Surrogate-model predictions

| compound | symmetry | system | method | remark | result |
|---|---|---|---|---|---|
| hexagonal gallium(III) nitride | - | complex formed by aluminum substituting for gallium and bromine substituting for nitrogen (Al_{Ga}–Br_{N}) | estimated hybrid DFT (HSE06) | - | association energy (energy cost of separating the pair) for Al_{Ga}[0] + Br_{N}[+2] → (Al_{Ga}-Br_{N})[+2] 0 eV |
| α-Al2O3 | R-3c | I on O's site next to Zn on Al's site | ML-estimated hybrid DFT (HSE06) | - | association energy (energy cost of separating the pair) for I_{O}[+2] + Zn_{Al}[+1] → (I_{O}-Zn_{Al})[+3] 1.72 eV |
| hafnium dioxide (HfO2) | Pca2_1, no. 29 | complex formed by tin substituting for hafnium and tungsten substituting for hafnium (Sn_{Hf}–W_{Hf}) | ML-estimated hybrid DFT (HSE06) | - | association energy (energy cost of separating the pair) for Fermi energy at mid-gap 0.21 eV |
| monoclinic zirconium oxide | P2_1/c, no. 14 | complex formed by strontium substituting for zirconium and tantalum substituting for zirconium (Sr_{Zr}–Ta_{Zr}) | ML-estimated hybrid DFT (HSE06) | shallow levels aren't counted | ε(+1/−1) − Ev 1.09 eV |